Machine-learning estimates, not calculations

With ML-predicted r²SCAN+rVV10, we obtain for the Ni3P(110)/CoSi(100) interface a work of interfacial separation of 3.28 J/m².
With ML-predicted r²SCAN+rVV10, we obtain for Pnma MoGe2(001) on P213 CoSi(110) a work of interfacial separation of 3.62 J/m².
Calculations on the CoSi(110)/Li2Te(110) interface with ML-predicted r²SCAN+rVV10 (remark: this method failed a lab check: work of separation) yield a work of interfacial separation of 0.92 J/m².
With ML-predicted r²SCAN+rVV10, we obtain for the CuAl2(110)/SrCaGe(001) interface (remark: this method failed a lab check: work of separation) a work of interfacial separation of 1.72 J/m².
With ML-predicted r²SCAN+rVV10, we obtain for the NbP(103)/CuSe2(001) interface a work of interfacial separation of 1.29 J/m².
With ML-predicted r²SCAN+rVV10, we obtain for P-4m2 Si3Ge(112) [diamond structure (110)] on Pbcn CaNb2O6(100) a work of interfacial separation of 0.42 J/m².
Calculations on P2/c InNbO4(110) on Pm-3m K3OI(100) with ML-predicted r²SCAN+rVV10 yield a work of interfacial separation of 1.61 J/m².
With ML-predicted r²SCAN+rVV10, we obtain for the PtCoO2(0001)/Zr(10-11) interface a work of interfacial separation of 7 J/m².